These calculated values have been blurred a little, so none is exact.

The value we adopt for the approximate r²SCAN trap level E_t − E_v (−1/0) of the Zn_Al–Zn_Al complex in wurtzite aluminum nitride (P6_3mc) is 0.5 eV.
Modelling N on O's site next to Nb on Zr's site in monoclinic ZrO2 (P21/c) (remark: N_O–Nb_Zr(+6) may not be converged; N_O–Nb_Zr(+5) may not be converged) with approximate HSE, one finds that the trap level E_t − E_v (+5/+6) is 0.64 eV.
Evaluating the trap level E_t − E_v (−2/0) for Sn on Ga's site next to a vacancy of Ga in β-Ga2O3 (C2/m) (remark: Sn_Ga–v_Ga can rearrange into a lower defect) with approximate PBE0 gives about 1.94 eV.
In this work, the trap level E_t − E_v (−2/0) for Ca on Y's site next to Ge on Y's site in cubic Y2O3 (Ia-3) at the approximate r²SCAN level is 3.89 eV.
Note on Ti on Al's site next to Zn on Al's site in alpha-Al2O3 (R-3c): trap level E_t − E_v (0/+1) with approximate PBE0 is about 1.34 eV.
The trap level E_t − E_v (−3/−2) for the N_P–V_Ga complex in zinc blende gallium phosphide (remark: N_P–v_Ga can rearrange into a lower defect), according to approximate r²SCAN, is about 0.85 eV.
